Estimated by a model fitted to DFT

Q: What does estimated HSE06 give for the iodine-zirconium pair (I_O–Zrᵢ) in baddeleyite (ZrO₂)?
A: The binding energy (positive if they attract) (Fermi level at mid-gap) is -0.31 eV.

Q: What does surrogate HSE06 give for Mg on Hf's site next to W on Hf's site in HfO2 (Pca21) (remark: shallow levels aren't counted)?
A: The transition level below conduction band (-6/-8) is 0.1 eV.

Q: What does surrogate HSE06 give for Al on Si's site next to Li on Si's site in Si2N2O (Cmc21)?
A: The binding energy (positive if they attract) (Al_Si(0) + Li_Si(+1) → Al_Si–Li_Si(+1)) is 1.07 eV.

Q: What does ML-estimated HSE06 give for the lanthanum-manganese pair (La_Hf–Mnᵢ) in ordered Hf₀.₅Zr₀.₅O₂ (Pc) (an ordered alloy)?
A: The binding energy (positive if they attract) (La_Hf(-1) + Mn_i(+1) → La_Hf–Mn_i(0)) is 0.47 eV.

Task: estimate the ML-predicted HSE06 result for a vacancy of Ga next to interstitial Co in wurtzite GaN (P63mc).
Answer: binding energy (positive if they attract) (v_Ga(-1) + Co_i(+1) → v_Ga–Co_i(0)) 4.01 eV

Task: estimate the ML-HSE06 result for the chlorine-scandium pair (Cl_C–Sc_Si) in 4H-SiC (P6₃mc) (remark: shallow levels aren't counted).
Answer: transition level above valence band (+1/0) 2.6 eV

Q: What does estimated HSE06 give for Mg on Al's site next to interstitial F in α-Al2O3 (R-3c) (remark: shallow levels aren't counted)?
A: The transition level above valence band (+1/0) is 0.36 eV.

Task: estimate the surrogate HSE06 result for C on La's site next to Si on La's site in hexagonal La2O3 (P-3m1) (remark: shallow levels aren't counted).
Answer: transition level above valence band (-2/-4) 4.26 eV

Task: estimate the surrogate HSE06 result for Va_Cd-mediated La_Cd diffusion in CdTe (q = -1).
Answer: migration barrier 1.7 eV

Task: estimate the ML-predicted HSE06 result for the silver-nitrogen pair (Ag_Si–N_Si) in Si (remark: shallow levels aren't counted).
Answer: transition level above valence band (+1/0) 0.19 eV

Q: What does ML-estimated HSE06 give for the phosphorus-chlorine pair (P_C–Clᵢ) in diamond (C)?
A: The binding energy (positive if they attract) (P_C(0) + Cl_i(-1) → P_C–Cl_i(-1)) is 1.58 eV.

Q: What does estimated HSE06 give for the magnesium-tantalum pair (Mg_B–Ta_B) in zinc-blende BN?
A: The binding energy (positive if they attract) (Fermi level at the valence band's top) is 0.95 eV.